Surrogate-model predictions

cubic Mo(110) with an orthorhombic IrSi(010) overlayer
functional: ML-estimated r2SCAN+rVV10
W_sep: 4.49 J/m^2

cubic FeRh(110) with a rhombohedral SrSn2As2(0001) overlayer
functional: ML-estimated r2SCAN+rVV10
W_sep: 1.43 J/m^2

Ag(111)/corundum-structured In2O3(0001)
functional: ML-estimated r2SCAN+rVV10
remark: this method failed a lab check: a work of adhesion's change between two substrates
W_sep: 1.21 J/m^2

tetragonal In(110) with a tetragonal ZrH2(101) overlayer
functional: ML-estimated r2SCAN+rVV10
W_sep: 1.34 J/m^2

cubic PrMg2(110) with a monoclinic CuAl(11-2) overlayer
functional: ML-estimated r2SCAN+rVV10
W_sep: 2.73 J/m^2

GaSe(0001) (P-6m2) with a trigonal SiTe2(10-10) overlayer
functional: ML-estimated r2SCAN+rVV10
remark: this method failed a lab check: work of separation
W_sep: 0.22 J/m^2

Fddd TiSi2(010) on P6/mmm ZrB2(10-11)
functional: ML-estimated r2SCAN+rVV10
W_sep: 2.89 J/m^2

cubic RbI(100) with a cubic CdS(100) overlayer
functional: ML-estimated r2SCAN+rVV10
W_sep: 0.33 J/m^2